- CoFeTaTiAs2 (Pmm2, #25): ML-DFT (r2SCAN) κL (avg., isotopically pure, 300 K, r2SCAN-BTE) 21.8 W/m-K
- SnBeAs2 (I-42d, #122), temperature: 300: ML-r2SCAN+rVV10 κL (avg., isotopically pure, 300 K, r2SCAN-BTE) 28.4 W/m-K
- Be3HfNa7KF18 (I4mm, #107), temperature: 300 K: ML-DFT (r2SCAN) lattice thermal conductivity κl in the absence of isotopic disorder 0.98 W/m-K
- NiCsO2 (P622, #177), temperature: 300 K: ML-r2SCAN+U lattice thermal conductivity κl in the absence of isotopic disorder 4.1 W/m-K
- Al3YN4 (I-42m, #121), temperature: 300: ML-DFT (r2SCAN) κL (avg., isotopically pure, 300 K, r2SCAN-BTE) 31.1 W/m-K
- SnDyPO (R-3m, #166), temperature: 300 K: ML-DFT (r2SCAN) lattice thermal conductivity κl in the absence of isotopic disorder 5.8 W/m-K
- Pa2As3Cl (C2/m), at 300 K: ML-r2SCAN+rVV10 lattice thermal conductivity κl in the absence of isotopic disorder 3.8 W/m-K
- Mg4TeSe3 (R3m): ML-r2SCAN+rVV10 κL (avg., isotopically pure, 300 K, r2SCAN-BTE) 12.5 W/m-K
- MnBi2O4 (C2/m, #12), temperature: 300 K: ML-r2SCAN+rVV10 lattice thermal conductivity κl in the absence of isotopic disorder 2.97 W/m-K
- CdTe2Ru2Se4 (Pca21, #29): ML-r2SCAN+rVV10 κL (avg., isotopically pure, 300 K, r2SCAN-BTE) 4.8 W/m-K
- AlMgSbTe (Pmn21, #31), temperature: 300: ML-DFT (r2SCAN) κL (avg., isotopically pure, 300 K, r2SCAN-BTE) 14.7 W/m-K
- Ca6Zn2GePd3O16 (Pc, #7), temperature: 300 K: ML-DFT (r2SCAN) lattice thermal conductivity κl in the absence of isotopic disorder 2.81 W/m-K
- HfNiAsO6 (P42nm, #102), temperature: 300 K: ML-r2SCAN+U lattice thermal conductivity κl in the absence of isotopic disorder 7.0 W/m-K
- Hg2TlLiSe24S7 (I-42m, #121): ML-r2SCAN+rVV10 κL (avg., isotopically pure, 300 K, r2SCAN-BTE) 0.296 W/m-K
- InCaAgSe3 (Cmce, #64), temperature: 300 K: ML-r2SCAN+rVV10 lattice thermal conductivity κl in the absence of isotopic disorder 0.69 W/m-K
- ZrInLiS4 (Imma, #74), temperature: 300 K: ML-DFT (r2SCAN) lattice thermal conductivity κl in the absence of isotopic disorder 2.97 W/m-K